Learned estimates of DFT results (not calculations).

[ML-DFT-r2SCAN] AuMo/amorphous ZrO2 stack (remark: a learned potential made the glass): unrelaxed work of separation = 1.28 J/m²
[ML-DFT-r2SCAN] crystalline Zn3Ru/amorphous HfSiO4 stack, with 7 interfacial O atoms per nm² (remark: a learned potential made the glass): unrelaxed work of separation = 2.06 J/m²
[ML-DFT-r2SCAN] Ru3Tc/amorphous HfO2 stack (remark: a learned potential made the glass): unrelaxed work of separation = 2.14 J/m²
[ML-DFT-r2SCAN] FeZr/amorphous ZrO2 stack (remark: a learned potential made the glass): unrelaxed work of separation = 3.70 J/m²
[ML-DFT-r2SCAN] crystalline IrMo on amorphous ZrO2 (remark: a learned potential made the glass): unrelaxed work of separation = 2.99 J/m²
[ML-DFT-r2SCAN] Re/amorphous HfSiO4 stack (remark: a learned potential made the glass): unrelaxed work of separation = 1.52 J/m²
[ML-DFT-r2SCAN] AuPt/amorphous HfO2 stack, with 4.5 interfacial O atoms per nm² (remark: a learned potential made the glass): unrelaxed work of separation = 2.40 J/m²
[ML-DFT-r2SCAN] ScTi/amorphous HfO2 stack (remark: a learned potential made the glass): unrelaxed work of separation = 4.27 J/m²
[ML-DFT-r2SCAN] NbTi on amorphous HfSiO4 (remark: a learned potential made the glass): unrelaxed work of separation = 2.79 J/m²
[ML-DFT-r2SCAN] BaPt/amorphous HfSiO4 stack (remark: a learned potential made the glass): unrelaxed work of separation = 1.63 J/m²
[ML-DFT-r2SCAN] In3Mn/amorphous HfSiO4 stack (remark: a learned potential made the glass): unrelaxed work of separation = 0.27 J/m²
[ML-DFT-r2SCAN] crystalline W3Ti/amorphous ZrO2 stack (remark: a learned potential made the glass): unrelaxed work of separation = 3.66 J/m²